Machine-learning estimates, not calculations

Q: What does ML-estimated r2SCAN+rVV10 give for the tetragonal CoPt (100)/hexagonal Mo2GaC (10-10) interface?
A: The work of separation is 3.16 J/m².

Q: What does ML-estimated r2SCAN+rVV10 give for Fd-3m Lu2Sn2O7(110) on C2221 Y3TaO7(100)?
A: The work of separation is 1.44 J/m².